Estimates, from a fitted model

# ML-estimated band gap [electron-volts]; ML-estimated energy of formation [eV/atom]; ML-estimated Debye temperature [K]; ML-estimated atomic volume Ω [Å³ per atom]
LiBi6In3S12Cl4, 1.64 -0.70 206 23.8
Al0.95Ga0.05Te, 1.99 -0.51 207 29.3
P63 Fe(BrO3)3, 2.42 -0.27 268 14.90
Al0.96Ga0.04P, 2.50 -0.79 523 20.5
RbPb0.85Sn0.15I3, 1.66 -1.02 110 44.1
KP2O2F7, 8.54 -2.83 242 14.78
Ge0.2Te0.18Pb0.82Se0.8, 0.34 -0.42 172 28.8
MnZn0.9Mg0.1Ge2N4, 2.66 -0.42 533 11.95
CaH2Br2O7, 5.12 -0.83 304 13.23
P-1 B4H2SeS, 3.47 -0.17 301 13.83
C2/c Sr0.7Ba0.3S2, 2.63 -1.67 253 26.0
GaP2Se7, 2.00 -0.30 172 27.0
Cu3LiMn2O6, 1.04 -1.46 418 10.28
Cs2AgFe0.75Al0.25Cl6, 2.08 -1.64 175 27.8
K0.3Rb0.7MgP, 1.85 -0.80 317 26.5
In3Sb6SiCl3O14, 3.32 -1.71 271 16.73
NdTlI3Cl, 3.08 -1.52 116 38.4
Ga0.81Sb1.19Se0.003, 0.58 -0.19 247 28.1
Cs0.95Co1.86S1.9O0.1, 1.00 -0.80 225 21.9
Ba2AlOsO6, 1.34 -2.64 448 12.72
I-4 TlAgHgGeS4, 1.99 -0.35 171 24.0
AlSe0.6Te0.4, 2.16 -0.74 218 26.6
In2Ge3S3, 1.30 -0.44 236 22.9
P63/mmc EuGa1.9In0.1P2, 0.75 -0.88 319 22.2
MnYAgS3, 2.21 -1.36 250 21.3
LiY(MoO3)2, 1.17 -2.59 503 11.33
Na3AlAs2, 1.36 -0.63 266 24.2
Ge2.7Pt0.3N4, 2.72 -0.17 555 12.67
ZrSe1.7S0.3, 1.15 -1.55 225 24.7
NaLuTe2, 2.30 -1.44 187 30.5
Mn2SbSe4, 1.07 -0.58 201 24.1
Mg2GaTaO6, 4.92 -2.92 555 10.44